Estimates, from a fitted model

Columns: ML-estimated bulk modulus [GPa]; ML-estimated hardness [HV]
I4/mcm V0.97Sb1.98As0.02: 86, 360
Cl3 In1: 13.4, 69
Ni4Ir: 221, 190
KAs12Os4: 128, 743
Al1 N4 Si1 Ti6: 207, 410
Na1 O1 Tl1: 27.6, 140
Co1 Pd1 Re1 Ru1: 276, 440
Ce1 Pd4 Sb12: 81, 410
Al2.01TiO4.46F1.54H0.43: 135, 1100
CsEuFe4P4: 58, 625
BaGa12O19: 178, 1300
GdPd0.6Ni2.4B0.44: 138, 574
Mo6 Se8 Sn1: 59, 300
Ni4 P12 Y1: 138, 1200
Ba4 F27 Fe6 Na3 Zr1: 55, 240
Cl9 H24 N12 P3 Y2: 15.4, 80
Ba1 Ge1 Mg1 O4: 78, 542
Zr2InHf: 96, 440
Cd4 Pd1 (Fm-3m): 68, 200
AlVO4: 120, 1100
Hf1 N2: 314, 2600
C2 Mo1 Ni1: 272, 1600
C2 Ge1 Ni3: 184, 460
Au1 Ni1 Zr1: 157, 490